A fitted model's guesses for known or invented materials (not simulated directly).

Crystal & Space group & System & Theory & Median heat-carrier MFP [nm] \\
\hline
Sr$_{3}$P$_{2}$Se$_{4}$S$_{4}$ & P$\bar{1}$ & at T = 300 K & ML-DFT (r2SCAN) & 7.4 \\
orthorhombic FeO6Sm3 & Cmc21, orthorhombic & at 300 K & ML-r2SCAN+U & 60 \\
AgCsS$_{4}$ & P2$_{1}$2$_{1}$2$_{1}$ & at T = 300 K & ML-r2SCAN+rVV10 & 12.0 \\
ordered Si$_{0.5}$Ge$_{0.5}$Sb$_{3}$O$_{3}$ & R$\bar{3}$ & at T = 300 K & ML-DFT (r2SCAN) & 30.8 \\
UMnBa$_{2}$O$_{6}$ & P321 & at T = 300 K & ML-r2SCAN+U & 12.1 \\
ordered Mg$_{0.25}$Zn$_{0.75}$S & Pmc2$_{1}$ & at T = 300 K & ML-r2SCAN+rVV10 & 251 \\
CdGa2OS3 & P1 & at 300 K & ML-DFT (r2SCAN) & 94 \\
BaGa12O19 & P63/mmc & at 300 K & ML-DFT (r2SCAN) & 34.6 \\
NaKCsSb & P$\bar{3}$m1 & at T = 300 K & ML-r2SCAN+rVV10 & 14.3 \\
TaLuSr$_{2}$Cl$_{6}$ & P2$_{1}$/c & at T = 300 K & ML-DFT (r2SCAN) & 17.9 \\
Sn$_{2}$FeLa$_{6}$S$_{7}$O$_{7}$ & R3 & at T = 300 K & ML-DFT (r2SCAN) & 15.4 \\
Ba2PtRhO6 & C2/m & at 300 K & ML-DFT (r2SCAN) & 25.9 \\
GaGeV$_{8}$S$_{16}$ & P$\bar{4}$m2 & at T = 300 K & ML-DFT (r2SCAN) & 105 \\
K3SbTeS3 & P-1 & at 300 K & ML-r2SCAN+rVV10 & 6.9 \\
AlSr$_{14}$CuO$_{16}$ & P4/mmm & at T = 300 K & ML-DFT (r2SCAN) & 26.5 \\
Li2BiO2F & P21 & at 300 K & ML-r2SCAN+rVV10 & 31.2 \\
TaCu$_{2}$AgO$_{4}$ & P$\bar{4}$2m & at T = 300 K & ML-r2SCAN+rVV10 & 7.4 \\
MoY$_{2}$O$_{6}$ & Pma2 & at T = 300 K & ML-DFT (r2SCAN) & 24.8 \\
ScSBr & Pnma & at T = 300 K & ML-r2SCAN+rVV10 & 17.2 \\
InY$_{3}$Ca$_{6}$N$_{8}$ & C2/c & at T = 300 K & ML-DFT (r2SCAN) & 26.2 \\
BiGd$_{3}$O$_{3}$ & C2/m & at T = 300 K & ML-DFT (r2SCAN) & 23.6 \\
SnAgY$_{3}$S$_{7}$ & P6$_{3}$ & at T = 300 K & ML-DFT (r2SCAN) & 17.3 \\
W$_{2}$BiLiO$_{8}$ & I$\bar{4}$ & at T = 300 K & ML-DFT (r2SCAN) & 4.1 \\
Mn6UO12 & R-3 & at 300 K & ML-r2SCAN+U & 21.5 \\